Cd₂Cr₉N₉(0 2 1) surface in P2/m by ML-r2SCAN -> γ_surf 1.5 J/m^2
La₆Sb₅P(0 0 1) surface in C2/m by ML-r2SCAN -> γ_surf 0.8 J/m^2
Pb₂BeWO₆(1 1 0) surface in Fm-3m by ML-r2SCAN -> γ_surf 0.5 J/m^2
Ba₈Sn₃Sb₄O₂₄(3 1 1) surface in Cmmm by ML-r2SCAN -> γ_surf 1.2 J/m^2
RbZr₂N₃(1 1 2) surface in I4/mmm by ML-r2SCAN -> γ_surf 1.4 J/m^2
MgZnTe2 in P3m1, (11-20) surface by ML-r2SCAN -> γ_surf 0.3 J/m^2
LiLa2VO6 in P-1, (1-20) surface by ML-r2SCAN -> γ_surf 0.7 J/m^2
TaCrB₃(0 2 1) surface in Cmcm by ML-r2SCAN -> γ_surf 3.1 J/m^2
MgAg₃Ga(1 0 -1) surface in P2₁/c by ML-r2SCAN -> γ_surf 0.9 J/m^2
CeIn2 in Imma, (103) surface by ML-r2SCAN -> γ_surf 0.8 J/m^2
FeIrAl₂(1 0 3) surface in P4/mmm by ML-PBEsol -> γ_surf 2.6 J/m^2
CsAg₃Au₂(11-21) surface in P6/mmm by ML-r2SCAN -> γ_surf 0.6 J/m^2